ML-HSE06 predicts that barium manganese oxide (BaMn$_{2}$O$_{4}$) (Pbcm) has a birefringence Δn of 0.199.